Machine-learning estimates, not calculations

Q: What does surrogate hybrid DFT (HSE06) give for the S_O-Si_Al associate in α-alumina (remark: shallow levels aren't counted)?
A: The transition level above valence band (+3/+1) is 1.15 eV.

Q: What does ML-hybrid DFT (HSE06) give for a vacancy of Hf next to interstitial O in monoclinic HfO2 (P21/c) (remark: shallow levels aren't counted)?
A: The transition level above valence band (-2/-4) is 2.47 eV.